Surrogate-model predictions

With ML-HSE06, we obtain for Ta incorporated on the B sublattice neighboring Cl incorporated on the N sublattice in h-boron nitride (space group P6₃/mmc) a pair binding energy (> 0 is attractive) for Cl_N²⁺ + Ta_B²⁺ → (Cl_N–Ta_B)⁴⁺ of -1.94 eV.

Calculations on In on C's site next to interstitial Li in 4H-SiC (space group P63mc) with surrogate HSE06 yield a pair binding energy (> 0 is attractive) for neutral defects of 2.76 eV.

With estimated HSE06, we obtain for an interstitial Mn atom neighboring Al incorporated on the Ga sublattice in zincblende gallium antimonide (space group F-43m) (remark: shallow levels aren't counted) a transition level ε(2+/+) measured from the VBM of 0.07 eV.

With ML-estimated HSE06, we obtain for an interstitial H atom neighboring Sr incorporated on the Be sublattice in α-beryllium oxide a pair binding energy (> 0 is attractive) for Sr_Be⁰ + Hᵢ⁻ → (Sr_Be–Hᵢ)⁻ of 0.56 eV.